These calculated values have been blurred a little, so none is exact

* BeO (P63mc), vacancy-mediated Zn diffusion, wurtzite, on Be's site, paired with a vacancy of Be, charge -2: approximate r2SCAN long-range migration barrier (within the (0 0 1) plane) 1.97 eV
* TiN, vacancy-mediated O_N (V_N partner), rock-salt: approximate r2SCAN activation energy for migration (in all three dimensions) 2.98 eV